Surrogate-model predictions

Crystal & Theory & Remark & Work of separation [J/m²] \\
\hline
R-3m Bi(0001) on F-43m AlAs(111)B & ML-estimated r2SCAN+rVV10 & this method failed a lab check: work of separation & 0.6 \\
Pm-3m TiRe(100) on I41md NbAs(001) & ML-estimated r2SCAN+rVV10 & - & 5.1 \\
P42/mnm IrO2(100) on Fm-3m K2Pt(110) & ML-estimated r2SCAN+rVV10 & this method failed a lab check: work of separation & 1.5 \\
Fm3̄m AgBr(100) with a Fm3̄m Cu(111) overlayer & ML-estimated r2SCAN+rVV10 & this method failed a lab check: work of separation & 1.1 \\
P4/nmm AgLaOS(102) with a Fd3̄m LaMg₂(100) overlayer & ML-estimated r2SCAN+rVV10 & this method failed a lab check: work of separation & 1.8 \\
F4̄3m SiC(111)B with a R3̄ CrBr₃(0001) overlayer & ML-estimated r2SCAN+rVV10 & - & 0.7 \\
Fm3̄m ZrO₂(110) with a Fd3̄m YIr₂(100) overlayer & ML-estimated r2SCAN+rVV10 & this method failed a lab check: work of separation & 2.2 \\
P6/mmm YSi₂(112̄0) with a P6₂22 NbSi₂(0001) overlayer & ML-estimated r2SCAN+rVV10 & - & 2.3 \\
P42/mnm SnO2(110) on Pnma SrIn2O4(001) & ML-estimated r2SCAN+rVV10 & - & 1.3 \\
P6₃/mmc Co(0001) with an I4/mmm MoSi₂(110) overlayer & ML-estimated r2SCAN+rVV10 & - & 4.2 \\
I-4 Ni3P(100) on Fm-3m LiI(110) & ML-estimated r2SCAN+rVV10 & this method failed a lab check: work of separation & 0.8 \\
Ia3̄d Y₃Al₅O₁₂(100) with a Fm3̄m TiN(100) overlayer & ML-estimated r2SCAN+rVV10 & this method failed a lab check: work of separation & 1.1 \\
Pm-3m RuAl(100) on Pm-3n Mo3Si(100) & ML-estimated r2SCAN+rVV10 & - & 6 \\
Fd3̄m La₂Hf₂O₇(110) with a P6₃/mmc LiO(112̄0) overlayer & ML-estimated r2SCAN+rVV10 & - & 1 \\
Fm3̄m Li₂Se(110) with a Fm3̄m K₂SnCl₆(110) overlayer & ML-estimated r2SCAN+rVV10 & - & 0.3 \\
Pm-3m ErMg(110) on Fm-3m Pb(111) & ML-estimated r2SCAN+rVV10 & - & 1.7 \\
F-43m BeSe(110) on F-43m CdTe(110) & ML-estimated r2SCAN+rVV10 & - & 0.2 \\
R3̄m Sb₂Te₃(0001) with a P6/mmm HfB₂(0001) overlayer & ML-estimated r2SCAN+rVV10 & this method failed a lab check: work of separation & 2.1 \\
P6/mmm YbSi₂(101̄1) with a P6₃/mcm Zr₅Si₃(101̄0) overlayer & ML-estimated r2SCAN+rVV10 & - & 2.7 \\
P4₂/mnm MgF₂(100) with a Fm3̄m Th(111) overlayer & ML-estimated r2SCAN+rVV10 & this method failed a lab check: work of separation & 0.7 \\
I4/mmm Rb₂HgO₂(001) with a P6₃/mmc LaSeF(101̄0) overlayer & ML-estimated r2SCAN+rVV10 & - & 0.4 \\
Fm-3m Cu(110) on R-3c LaAlO3(11-20) & ML-estimated r2SCAN+rVV10 & this method failed a lab check: work of separation & 1.1 \\
Pnma GdScO₃(100) with a Fm3̄m ScS(100) overlayer & ML-estimated r2SCAN+rVV10 & this method failed a lab check: work of separation & 1.2 \\
Pnma Ni2Ge(100) on I4/mmm VNi3(101) & ML-estimated r2SCAN+rVV10 & - & 4.6 \\